At the ML-r2SCAN with hybrid band edges, after melting in r2SCAN level, amorphous Y<sub>0.9</sub>Hf<sub>0.1</sub>O<sub>1.55</sub> in contact with Si (remark: this method failed a lab check) shows a conduction-edge offset (Y<sub>0.9</sub>Hf<sub>0.1</sub>O<sub>1.55</sub> relative to Si) of 1.62 eV. According to ML-r2SCAN, V<sub>7</sub>Mo<sub>3</sub>Al<sub>2</sub> (I4/mmm) has a K<sub>0</sub> of 177 GPa. At the ML-r2SCAN+rVV10 level, Fm-3m TaC(100) on P63/mmc Cr2AlC(0001) (remark: this method failed a lab check) shows a W<sub>sep</sub> of 3.97 J/m². According to ML-r2SCAN with HSE06 band edges, N on S's site in NaLiMgSiS4 (Pc) (remark: further charges may be stable) has a charge-state transition level (0/−) referenced to the VBM of 1.40 eV. According to ML-r2SCAN+U, Sc<sub>3</sub>WO<sub>6</sub> (R-3) has a formation energy per atom of -3.35 eV atom⁻¹. At the ML-r2SCAN level, amorphous In78Sn15Si7 oxide (remark: a learned potential made the glass) shows a DC dielectric constant of 15.2. At the ML-r2SCAN level, GdMg2Sn (I4/mmm) shows a plasma frequency of 3.66 eV. At the ML-r2SCAN level, Rb4SrCa3F12 (Im-3m) shows a m<sub>e</sub>* of 0.53 mₑ. According to ML-r2SCAN, Ca10(AsO4)6Se (P-3) (temperature: 300) has an average lattice thermal conductivity κ<sub>L</sub> at 300 K without isotope scattering (Boltzmann transport equation, r2SCAN) of 1.16 W/(m K). At the ML-r2SCAN level, SiO<sub>2</sub>/HfO<sub>2</sub> (amorphous, oxide dipole layer with Rb/Y = 50/50) (remark: a learned potential made the glass; this method failed a lab check; the HfO2 is largely crystalline) shows a ΔV<sub>th</sub> of -1.264 V. According to ML-r2SCAN+rVV10, two-layer Nb<sub>2</sub>PdTe<sub>6</sub> (remark: this method failed a lab check) has a work of separation W<sub>sep</sub> of 0.360 J/m². According to ML-r2SCAN, glassy magnesium silicon oxide (Si/(Mg+Si) = 0.31) (remark: a learned potential made the glass) has a DC dielectric constant of 8.4. According to ML-r2SCAN, hexagonal Sn6Ta3CsSe12 (#189) has an estimated band-gap energy of 0.00 eV. According to ML-r2SCAN+rVV10, KAg<sub>3</sub>ZrTe<sub>4</sub> (P6<sub>3</sub>mc) has a hole effective mass of 0.63 mₑ. According to an ML model of a dielectric-dependent hybrid with spin–orbit coupling, the junction between PbTi<sub>0.25</sub>Zr<sub>0.75</sub>O<sub>3</sub> and PbSnO<sub>3</sub>, (001) orientation, at the in-plane lattice constant of SrHfO<sub>3</sub> (remark: this method failed a lab check) has a valence-band edge of PbZr<sub>0.75</sub>Ti<sub>0.25</sub>O<sub>3</sub> above that of PbSnO<sub>3</sub> of 0.34 eV. According to ML-r2SCAN, YZnGaNi<sub>3</sub> (P6/mmm) has a shear elastic modulus of 66 GPa. At the ML-r2SCAN level, Mg<sub>4</sub>Cu<sub>2</sub>Au<sub>3</sub> (C2/m) shows a plasma frequency of 7.15 eV. At the ML-r2SCAN level, HfNi<sub>2</sub>Ga on InGaAs<sub>2</sub>(110) shows a specific interfacial energy of 0.61 J/m². At the ML-r2SCAN level, Y4CS3 (Cmmm) shows an estimated band-gap energy of 0.00 eV. According to ML-HSE06 with spin–orbit coupling, the junction between InP<sub>0.375</sub>As<sub>0.625</sub> and Ga<sub>0.9375</sub>In<sub>0.0625</sub>Sb, (001) orientation, at the in-plane lattice constant of InAs (remark: this method failed a lab check) has a valence-band edge of InAs<sub>0.625</sub>P<sub>0.375</sub> above that of In<sub>0.0625</sub>Ga<sub>0.9375</sub>Sb of -0.72 eV. According to ML-r2SCAN+U, the (001) surface of CuMnF<sub>6</sub> (P-1) has a surface energy of 0.35 J/m². At the ML-HSE06 level, LiMg<sub>7</sub>Sn<sub>3</sub>VO<sub>16</sub> (P2) shows an estimated band-gap energy of 3.57 eV. At the ML-HSE06 level, Gd<sub>2</sub>Hf<sub>3</sub>Ni<sub>2</sub>Mo<sub>6</sub>O<sub>29</sub> (R-3m) shows an estimated band-gap energy of 4.71 eV. At the ML-r2SCAN level, a neutral gallium-site vacancy in Li<sub>3</sub>Ga<sub>2</sub>BSe<sub>6</sub> (I-4) (Ga-rich growth conditions) shows a defect formation enthalpy ΔH<sub>f</sub> of 4.11 eV. At the ML-r2SCAN+rVV10 with HSE06 band edges level, P-31m Ta2N(10-10) on F-43m ZnS(110), fit 3 (remark: this method failed a lab check) shows an n-type Schottky barrier of 1.15 eV. At the ML-r2SCAN level, Mn in dilute solid solution in Sn (Fd-3m) shows a solution energy referenced to the solute's elemental chemical potential of 1.18 eV. At the ML-r2SCAN level, the (001) surface of Fe<sub>4</sub>Ni<sub>5</sub> (I4/mmm) shows a surface energy of 2.52 J/m². At the ML-r2SCAN level, the (100) surface of MgBeSn<sub>2</sub>As<sub>4</sub> (I-4) shows a valence band maximum below the vacuum level of 5.06 eV. According to ML-r2SCAN+rVV10, a dilute Cu solute in Bi (R-3m) has a solution energy referenced to the solute's elemental chemical potential of 1.65 eV. According to ML-r2SCAN, As in dilute solid solution in Ti (P6<sub>3</sub>/mmc) has a solution energy referenced to the solute's elemental chemical potential of -1.67 eV. At the ML model of the study of adsorption in HSE06 (starting from r2SCAN's structures) level, the (11-20) surface of FeSi<sub>2</sub>Ge<sub>2</sub>Rh<sub>2</sub> (P3m1) shows an oxygen adsorption energy calculated with the HSE06 hybrid functional of -0.44 eV. According to ML-r2SCAN, Sr2GaSbO6 (P2/m) has a shear elastic modulus of 88 GPa.